# Values estimated by a neural network for materials that may not exist

ML-HSE06 hybrid DFT gives the (02-21) surface of K2EuBe2F8 [R-3m] (from the bulk band edges) an IP of 4.24 eV. ML-r²SCAN+rVV10 gives the (001) face of orthorhombic VCl₅ [Pnma, #62] (from the bulk band edges) an IP of 7.86 eV. ML-r2SCAN meta-GGA predicts that the (110) surface of NaAlOS [Pmc21] (from the bulk band edges) has an IP of 5.95 eV. ML-HSE06 hybrid DFT predicts that the (101) face of tetragonal K₅Sc₃F₁₄ [P4/mnc, #128] (from the bulk band edges) has an IP of 9.10 eV. ML-HSE06 hybrid DFT gives the (010) surface of Mg2CdSe3 [Cc] (from the bulk band edges) an IP of 6.77 eV. ML-HSE06 hybrid DFT predicts that the (110) face of tetragonal CuFe₂O₄ [I4₁/amd, #141] (from the bulk band edges) has an IP of 6.71 eV. ML-r²SCAN+rVV10 gives the (011) face of orthorhombic RaLaAgTe₃ [Cmcm, #63] (from the bulk band edges) an IP of 5.32 eV. ML-HSE06 hybrid DFT gives the (011) surface of AsPO4 [I222] (from the bulk band edges) an IP of 9.08 eV. ML-r²SCAN+rVV10 predicts that the (21̄1̄5) face of trigonal InSbS₃ [P3̄1m, #162] (from the bulk band edges) has an IP of 5.67 eV. ML-HSE06 hybrid DFT gives the (010) face of monoclinic B₂Se₃ [Cc, #9] (from the bulk band edges) an IP of 5.62 eV. ML-HSE06 hybrid DFT predicts that the (100) face of triclinic CsPO₂Se [P1̄, #2] (from the bulk band edges) has an IP of 6.07 eV. ML-HSE06 hybrid DFT predicts that the (101) face of tetragonal CuZn₂AlS₄ [I4̄2m, #121] (from the bulk band edges) has an IP of 6.34 eV. ML-HSE06 hybrid DFT predicts that the (100) surface of Cd4Hg6Cl10O5 [Imm2] (from the bulk band edges) has an IP of 7.57 eV. ML-HSE06 hybrid DFT predicts that the (001) face of triclinic BaSbTe₂F [P1̄, #2] (from the bulk band edges) has an IP of 5.53 eV. ML-HSE06 hybrid DFT predicts that the (111) face of triclinic Ac₃Cd₄RhS₃O₇ [P1, #1] (from the bulk band edges) has an IP of 4.91 eV. ML-HSE06 hybrid DFT predicts that the (001) surface of NaTlCrO4 [P21/m] (from the bulk band edges) has an IP of 6.90 eV. ML-r²SCAN+U predicts that the (001) face of monoclinic Ca₂CoNb₂O₈ [C2/c, #15] (from the bulk band edges) has an IP of 6.48 eV. ML-r²SCAN+U predicts that the (0001) face of trigonal BaMnSeO₆ [P312, #149] (from the bulk band edges) has an IP of 3.55 eV. ML-HSE06 hybrid DFT gives the (100) face of monoclinic Y₂Al₂WO₁₀ [P2₁/c, #14] (from the bulk band edges) an IP of 7.77 eV. ML-HSE06 hybrid DFT gives the (121) face of monoclinic Sr₃MoO₆ [P2₁/c, #14] (from the bulk band edges) an IP of 6.75 eV. ML-HSE06 hybrid DFT predicts that the (010) face of orthorhombic Li₃VF₆ (from the bulk band edges) has an IP of 7.14 eV. ML-HSE06 hybrid DFT gives the (001) face of triclinic GeVO(AsO₄) [P1̄, #2] (from the bulk band edges) an IP of 5.80 eV. ML-HSE06 hybrid DFT predicts that the (101̄1) face of rhombohedral Y₂(CN₂)₃ [R3̄c, #167] (from the bulk band edges) has an IP of 7.66 eV. ML-r²SCAN+U predicts that the (010) face of monoclinic Sr₃NiAuO₆ [C2/c, #15] (from the bulk band edges) has an IP of 3.16 eV. ML-r²SCAN+U gives the (010) surface of Ba4CoZrO8 [Cmmm] (from the bulk band edges) an IP of 3.47 eV. ML-r²SCAN+rVV10 gives the (130) face of orthorhombic YHgInSe₃ [Cmcm, #63] (from the bulk band edges) an IP of 4.83 eV. ML-r²SCAN+rVV10 predicts that the (001) face of triclinic C₅H₁₆Cl₂MgO₉La₂ [P1̄, #2] (from the bulk band edges) has an IP of 6.71 eV. ML-r2SCAN meta-GGA gives the (10-14) surface of LiBa3NbO6 [R-3c] (from the bulk band edges) an IP of 3.75 eV. ML-HSE06 hybrid DFT gives the (011) face of orthorhombic Mg₂Nb₂O₇ [Pnma, #62] (from the bulk band edges) an IP of 8.54 eV. ML-HSE06 hybrid DFT predicts that the (112̄0) face of LiNbO3-type MgSnO₃ (from the bulk band edges) has an IP of 9.03 eV. ML-HSE06 hybrid DFT predicts that the (0001) face of trigonal Ba₅Al₁₂SnO₂₄ [P3, #143] (from the bulk band edges) has an IP of 5.31 eV. ML-r2SCAN meta-GGA gives the (111̄) face of monoclinic ZnS₂O₇ [P2₁/c, #14] (from the bulk band edges) an IP of 9.22 eV.